# Machine-learning estimates for known or invented materials (not first-principles results)

According to ML-r²SCAN+rVV10 shifted to the HSE06 gap, C14H12MnN4 in C2/c has a birefringence at long wavelengths of 0.204.
At the ML-r²SCAN+U+rVV10 shifted to the HSE06 gap level, NaCoF6 in P-1 shows a refractive index at long wavelengths of 1.81.
At the ML-r²SCAN with HSE06's shift level, non-crystalline In0.63Mg0.3Sn0.07O1.39 (remark: a learned potential made the glass; this method failed a lab check) shows a refractive index at 633 nm of 2.032.
According to ML-r²SCAN+SOC, PbInClF2 in P21/m has a conduction spin splitting of 0.0 meV.